Estimates, from a fitted model

Table. ML-estimated band gap [electron volts].
Sr0.25Ba0.75O = 4.20
K2Gd4Cu4S9 = 1.94
InAs0.94N0.06 = 0.34
Cs2CdSi3Se8 = 2.83
MgGeAs2 = 1.49
BaV3.8P0.2O9 = 1.30
Rb2HfBr2Cl4 = 4.41
Cs3MoIO4 = 4.00
CsSn0.23Ge0.77Br3 = 2.31
Cs3Sb1.4Bi0.6Br9 = 2.41
BaNi2S3 = 0.70
Ta1.9Nb0.1PtSe2S4 = 0.73
Cs3K2Sb8 = 0.58
Na1.85Cs0.15In2SnS6 = 2.62
Ge8H6RhS4 = 2.01
Ga1.84Fe0.16O3 (space group C2/m) = 3.89
Nb2O2(Si2O5)(SiO3)2 = 4.83
MgSnP2 = 1.92
Pb0.7Sr0.3Se = 1.11
GeSnO3 = 2.84
Rb2Pd3S4 = 1.66
Y0.8Ho0.2ZnAsO = 1.80
Ba2MnAg1.78K0.08Se2O2 (space group I4/mmm) = 1.23
LaCsSe2 (space group P212121) = 3.15
Mn0.51Sb0.49O2 = 1.99
Cs0.3K0.7Cl = 8.24
Ti0.6Si0.4S2 = 1.16
ZnTaS3 = 1.14
CuGa0.46Cr0.54O2 = 2.96
Sc2HgO4 = 3.61
LiH2I3O9 = 4.15
Nd3CuGeSe7 = 1.87